Estimated by a model fitted to DFT

We ran ML-estimated DFT-HSE06 on a nearest-neighbor Fe$_\text{i}$–Mg$_\text{Zn}$ pair in zinc-blende ZnS (F-43m) (remark: shallow levels aren't counted) and found that its E$_{c}$ − ε(2+/+) is 2.53 eV.

When a nearest-neighbor Te$_\text{N}$–S$_\text{N}$ pair in gallium nitride (GaN) is calculated with estimated DFT-HSE06, the E$_{b}$ (S$_\text{N}$ (q = +1) + Te$_\text{N}$ (q = +1) → (S$_\text{N}$–Te$_\text{N}$) (q = +2), energy released on pairing) is -0.39 eV.

We ran surrogate DFT-HSE06 on B on C's site next to Bi on C's site in C (Fd-3m) and found that its E$_{b}$ (E$_{F}$ = E$_{v}$ + E$_{g}$/2, energy released on pairing) is 1.38 eV.

When a nearest-neighbor Se$_\text{O}$–Fe$_\text{In}$ pair in bixbyite indium oxide is calculated with ML-estimated DFT-HSE06 (remark: shallow levels aren't counted), the ε(5+/3+) − E$_{v}$ is 0.88 eV.